Surrogate-model predictions for real and hypothetical materials (not calculations)

[ML-r2SCAN+rVV10] P-6m2 TaN(10-11) on I-43d Bi4Ge3O12(100) (remark: this method failed a lab check): work of separation = 3.74 J/m²
[ML-r2SCAN+rVV10] cubic CuI(110)/orthorhombic Ag2SO4(111), coincidence cell 4 (remark: this method failed a lab check): work of separation = 0.54 J/m²
[ML-r2SCAN+rVV10] tetragonal AlGaAs2(112) [zincblende (110)]/SiO2(001) [I-42d] (remark: this method failed a lab check): work of separation = 1.46 J/m²
[ML-r2SCAN+rVV10] cubic LaRu2(100)/cubic ZnSe(100) (remark: this method failed a lab check): work of separation = 2.42 J/m²
[ML-r2SCAN+rVV10] I41/amd Sn(110) on F-43m GaAs(100) (remark: this method failed a lab check): work of separation = 1.27 J/m²
[ML-r2SCAN+rVV10] tetragonal Hg2GeSe4(001)/anti-Ruddlesden-Popper Ca4P2O(001) (remark: this method failed a lab check): work of separation = 0.95 J/m²
[ML-r2SCAN+rVV10] antiperovskite Ti3InN(111)/cubic LaZn(100) (remark: this method failed a lab check): work of separation = 3.17 J/m²
[ML-r2SCAN+rVV10] Pmc21 ScAlN2(100) [wurtzite (11-20)] on P-421m BaS3(001) (remark: this method failed a lab check): work of separation = 1.08 J/m²
[ML-r2SCAN+rVV10] Cmcm ZrSi2(001) on P63/mmc InGaO3(0001) (remark: this method failed a lab check): work of separation = 1.82 J/m²
[ML-r2SCAN+rVV10] P-3m1 Sc2C(0001) on Cm ScAl3N4(010) [wurtzite (11-20)] (remark: this method failed a lab check): work of separation = 2.25 J/m²
[ML-r2SCAN+rVV10] R-3m Ti5Al2C3(0001) on Pnma LaBO3(100) (remark: this method failed a lab check): work of separation = 1.98 J/m²
[ML-r2SCAN+rVV10] Pm-3m SmRh(110) on I-42d ZnSnAs2(110) (remark: this method failed a lab check): work of separation = 2.08 J/m²
[ML-r2SCAN+rVV10] hexagonal HfB2(10-11)/cubic GeTe(111) (remark: this method failed a lab check): work of separation = 1.53 J/m²
[ML-r2SCAN+rVV10] 1T-PtTe2(0001)/cubic SrS(100) (remark: this method failed a lab check): work of separation = 0.36 J/m²
[ML-r2SCAN+rVV10] rock-salt LiF(100)/hexagonal Ru(10-11), coincidence cell 3 (remark: this method failed a lab check): work of separation = 0.66 J/m²
[ML-r2SCAN+rVV10] antiperovskite K3OI(100)/palmierite-type Ba3V2O8(01-12) (remark: this method failed a lab check): work of separation = 0.94 J/m²
[ML-r2SCAN+rVV10] hexagonal Nb2GaC(0001)/monoclinic YTaO4(010) (remark: this method failed a lab check): work of separation = 1.93 J/m²
[ML-r2SCAN+rVV10] Fm-3m ScS(100) on I-42m Cu2ZnGeSe4(103) (remark: this method failed a lab check): work of separation = 1.14 J/m²
[ML-r2SCAN+rVV10] orthorhombic MoO3(100)/delafossite CuCrO2(1-102) (remark: this method failed a lab check): work of separation = 0.86 J/m²
[ML-r2SCAN+rVV10] hexagonal NbAu2(11-20)/hexagonal CrSb(10-10) (remark: this method failed a lab check): work of separation = 2.41 J/m²
[ML-r2SCAN+rVV10] cubic HfC(100)/cubic GeTe(100), coincidence cell 3 (remark: this method failed a lab check): work of separation = 1.08 J/m²
[ML-r2SCAN+rVV10] monoclinic LaNbO4(010)/orthorhombic PtF4(010), coincidence cell 2 (remark: this method failed a lab check): work of separation = 1.04 J/m²
[ML-r2SCAN+rVV10] cubic LiCl(100)/cubic Ge(110), coincidence cell 2 (remark: this method failed a lab check): work of separation = 0.22 J/m²
[ML-r2SCAN+rVV10] cubic CoSi2(110)/tetragonal Ga2AsP(001) [zincblende (100)] (remark: this method failed a lab check): work of separation = 1.72 J/m²
[ML-r2SCAN+rVV10] orthorhombic Nb3B4(001)/wurtz-kesterite Ag2ZnSiS4(010) (remark: this method failed a lab check): work of separation = 2.24 J/m²
[ML-r2SCAN+rVV10] orthorhombic CaTiO3(100)/perovskite YScO3(100), coincidence cell 3 (remark: this method failed a lab check): work of separation = 2.91 J/m²
[ML-r2SCAN+rVV10] hexagonal PtSb(10-10)/rhombohedral CdCl2(0001) (remark: this method failed a lab check): work of separation = 0.24 J/m²
[ML-r2SCAN+rVV10] TaN(10-10) [P-6m2]/α-SnWO4(100), coincidence cell 2 (remark: this method failed a lab check): work of separation = 0.57 J/m²
[ML-r2SCAN+rVV10] orthorhombic FeP2(001)/α-SeO2(100) (remark: this method failed a lab check): work of separation = 1.46 J/m²
[ML-r2SCAN+rVV10] cubic TaN(100)/cubic SrN2O6(100) (remark: this method failed a lab check): work of separation = 2.60 J/m²
[ML-r2SCAN+rVV10] trigonal MgO2H2(0001)/tetragonal AgInSe2(110) (remark: this method failed a lab check): work of separation = 0.17 J/m²
[ML-r2SCAN+rVV10] rhombohedral MgCN2(01-12)/orthorhombic Ca2SiO4(110), coincidence cell 2 (remark: this method failed a lab check): work of separation = 0.96 J/m²